Within ML-r2SCAN+rVV10, CuHfCl6 [No. 12] is found to have an electron effective mass m* of 11.0 mₑ.

Within ML-HSE06 + SOC, GaSb/Al0.375Ga0.625As0.4375Sb0.5625 on GaSb(110) (remark: this method failed a lab check) is found to have a ΔE_c (second layer relative to the first layer) of -0.24 eV.

Within ML-PBEsol+U, Rb2TlCrF6 [No. 9] (remark: without LO-TO splitting) is found to have a highest optical phonon frequency at Γ of 547 cm-1.

amorphous Sc0.51Si0.49O1.184N0.374 was studied in ML-r2SCAN (remark: a learned potential made the glass), where its formation energy per atom (ΔE_f) equals -2.80 eV/atom.

Within ML-r2SCAN, Y3MnAlHgSe8 [No. 182] (remark: without LO-TO splitting) is found to have a highest optical phonon frequency at Γ of 364 cm-1.

Within ML-DD-RSH-CAM, the Sn vacancy in Sn2VO4F [No. 14] (remark: further charges may be stable) is found to have a (0/1-) CTL above the VBM of 0.71 eV.

Cu3Au(111) on Al-ended Ti2AlC(0001) (211 MAX structure) was studied in ML-r2SCAN+rVV10 (remark: this method failed a lab check), where its work of separation equals 3.07 J/m².

Within ML-r2SCAN, the (010) surface of Ba2YbSbO6 [P21/c] (from the bulk band edges) is found to have an IP of 5.78 eV.

Within ML-HSE06 + SOC, the InxGa1−xAs (x = 0.375)/In0.9375Al0.0625As0.6875P0.3125 heterojunction, pseudomorphic on GaAs(001) (remark: this method failed a lab check) is found to have a ΔE_c (second layer relative to the first layer) of -0.04 eV.

HfGe8Sn3S24 [P63/mmc] was studied in ML-r2SCAN+rVV10, where its K_0 equals 29.3 GPa.

Within ML-r2SCAN+rVV10, a (2 0 -1)-oriented Cs2Zr2Se3SF2 surface [No. 5] is found to have a specific surface energy of 0.31 J/m².

a (1 1 1)-oriented TiZn2Al surface [No. 123] was studied in ML-PBEsol, where its work function equals 4.35 eV.

C dissolved in Co at 700 K was studied in ML-r2SCAN, where its segregation free energy at grain boundaries (ΔF_seg) equals -0.66 eV.

Within ML-HSE06 on a learned potential's paths, Sr vacancy hopping in SrBiO(BO3) [No. 62] (ion charge: 2, path: the easiest) is found to have a migration barrier of 2.48 eV.

amorphous Hf43Cr31N16H10 (ρ = 2.366 g/cm³) was studied in ML-r2SCAN+rVV10 (remark: a learned potential made the glass), where its formation energy per atom (E_form) equals -0.38 eV/atom.

Within ML-r2SCAN+rVV10 with HSE06 band edges, a substitutional As impurity at the Se site in barium triselenide [No. 113] (remark: further charges may be stable) is found to have a (0/1-) CTL above the VBM of 0.93 eV.

CsHg2VBr8 [No. 2] was studied in ML-r2SCAN+rVV10, where its hole effective mass m_p* equals 8.5 mₑ.

Within ML-r2SCAN, Y3TiN [No. 221] is found to have a room-temperature resistivity of 100 μΩ·cm.

amorphous Ag54Zn46 oxide was studied in ML-r2SCAN (remark: a learned potential made the glass), where its static dielectric constant ε_0 equals 15.5.

amorphous La78Lu22 oxide was studied in ML-r2SCAN+rVV10 (remark: a learned potential made the glass), where its Young's modulus E equals 82 GPa.

SrEuMnO4 [No. 107] was studied in ML-r2SCAN+U, where its ΔE_f equals -2.84 eV/atom.

amorphous Ge37Ni11As49Sb3 was studied in ML-r2SCAN+D3 (remark: a learned potential made the glass), where its formation energy per atom (ΔE_f) equals -0.22 eV/atom.

Within ML-HSE06, Ra3Ga2Si2Se [No. 108] is found to have a predicted band gap of 0.60 eV.

Within ML-r2SCAN+rVV10 with HSE06 band edges, the orthorhombic perovskite-structured LaScO3(010)/Mo(110) interface is found to have an E_c − E_F at the interface of 2.29 eV.

RhSiTe [No. 14] was studied in ML-HSEsol (remark: without LO-TO splitting), where its highest optical phonon frequency at Γ equals 457 cm-1.

Within ML-r2SCAN+rVV10, ZrB2(10-11)/DyH2(111) (remark: this method failed a lab check) is found to have a work of separation of 2.30 J/m².

Sr2AsIn [No. 225] was studied in ML-r2SCAN, where its predicted band gap equals 0.00 eV.

amorphous In42Y9Te29Se20 was studied in ML-r2SCAN with HSE06's shift (remark: a learned potential made the glass; this method failed a lab check), where its predicted Tauc-plot optical bandgap equals 0.92 eV.

Within ML-r2SCANh, Sr7La7GaO19 [No. 12] is found to have a static dielectric constant κ of 21.5.

Within ML-r2SCAN, FeNi2Pt2 [P4/m] is found to have a plasma energy of 5.30 eV.

Within ML-r2SCAN+rVV10, Li4MgP2 [I212121] is found to have a K_0 of 45.3 GPa.

Within an ML model of a learned potential, a-SiO2–MgO–Sc2O3–La2O3 (54 mol% SiO2, 31 mol% MgO, 8.6 mol% Sc2O3, 6.3 mol% La2O3) is found to have a dens. of 3.27 g/cc.